Al(111)/Ta-terminated Ta$_2$N(0001) interface
functional: ML-r2SCAN+rVV10
interfacial separation: 2.17 angstrom

Pd(001)/CaTiO$_3$(100) interface
functional: ML-r2SCAN+rVV10
interfacial separation: 1.84 angstrom

NiAl(110)/IrO$_2$(100) interface
functional: ML-r2SCAN+rVV10
interfacial separation: 1.23 angstrom

Sb(0001)/LaGaO$_3$(010) interface
functional: ML-r2SCAN+rVV10
interfacial separation: 1.53 angstrom